Machine-learning estimates, not calculations

a P6$_3$/mmc Ti(0001)/R$\bar{3}$m NaTmS$_2$(0001) junction was studied in ML-r2SCAN+rVV10 (remark: this method failed a lab check: work of separation), where its work of separation equals 1.36 J/m².
Within ML-r2SCAN+rVV10, Cu$_3$Au(111) bonded to BiOCl(001) (remark: this method failed a lab check: a work of adhesion's change between two substrates) is found to have a work of separation of 0.51 J/m².
Within ML-r2SCAN+rVV10, a P$\bar{4}$2$_1$c Pd$_4$S(100)/P$\bar{4}$m2 InGaP$_2$(100) [zincblende (110)] junction (remark: this method failed a lab check: work of separation) is found to have a work of separation of 2.45 J/m².
CuAu(101) bonded to PdSi(111) was studied in ML-r2SCAN+rVV10 (remark: this method has passed no lab check, and failed one on pairs that react), where its work of separation equals 2.23 J/m².